Calculated results with some random noise added

Compound	System	Functional	Charge-conserving binding energy for v_O(+1) + v_O(+1) → v_O–v_O(+2) [eV]
m-ZrO2	V_O-V_O pair	approximate HSE06	-0.15